Surrogate-model predictions

Task: estimate the ML-predicted r2SCAN+rVV10 result for the Cu(100)/Os(10-10) interface.
Answer: ideal work of separation (W_sep) 4.16 J m⁻²

Q: What does ML-predicted r2SCAN+rVV10 give for the Pt2Te3(0001)/Tl2PtCl6(111) interface (remark: this method failed a lab check: work of separation)?
A: The ideal work of separation (W_sep) is 0.35 J m⁻².